Ti6PdAl3 (space group P2_1/m, no. 11) was studied in ML-DFT-r2SCAN, where its E_form equals -0.38 eV per atom.

Within ML-DFT-r2SCAN, LaAg3 (space group Fm-3m) is found to have an ωp of 4.49 eV.

La2MnNb10Ge11 (space group Pbam, no. 55) was studied in ML-DFT-r2SCAN, where its ωp equals 1.84 eV.

Ag2MgSnSe3S (space group P1, no. 1) was studied in ML-r2SCAN+rVV10, where its predicted band-gap energy equals 0.87 eV.

GaGeSbS (space group P3m1, no. 156) was studied in ML-DFT-HSE06, where its high-frequency dielectric constant equals 9.5.

a Cu2Ge3SbRh18(111) slab (space group Fm-3m, no. 225) was studied in ML-RPBE, where its adsorption energy of atomic carbon at the GGA-RPBE level equals 1.72 eV.

Within ML-r2SCAN+rVV10, a Na(100)/Co2Si(001) junction, fit 3 (remark: this method failed a lab check) is found to have a work of separation per unit area of 1.41 J/m^2.

a CaPtO3(110) slab (space group Pnma, no. 62) was studied in ML-r2SCAN+rVV10, where its E_vac − E_VBM equals 5.23 eV.

Al0.56B0.44O0.88N0.41 glass was studied in ML-r2SCAN+rVV10 (remark: a learned potential made the glass), where its formation energy E_f equals -2.29 eV per atom.

Within ML-r2SCAN+rVV10, Al0.79Si0.18B0.03O0.64N0.64 glass (remark: a learned potential made the glass) is found to have a Young's modulus E of 195 GPa.

C8H20N2O2S (space group C2/c) was studied in ML-r2SCAN+rVV10, where its compression modulus equals 12.6 GPa.

Within ML-r2SCAN+rVV10, Fm-3m Mg2Si(110) on Pnma SrZnO2(001) (remark: this method failed a lab check) is found to have a work of separation per unit area of 1.55 J/m^2.